Estimates from a network trained on simulations (not first-principles results).

[ML-r²SCAN] CaNiGa3Ge (I4mm), neutral Ge vacancy, Ge-rich: ΔEf = 1.37 eV
[ML-r²SCAN] Hf2N2Se (#194), (10-10) surface, from the bulk band edges: ionization potential = 5.35 eV
[ML-HSE06] amorphous As45Sb13Se42 (remark: a learned potential made the glass): predicted band gap Eg excluding band-tail states = 1.88 eV
[ML-r2SCAN+rVV10] amorphous La0.69Hf0.18Zr0.13O1.655 (remark: a learned potential made the glass): Young's modulus = 93 GPa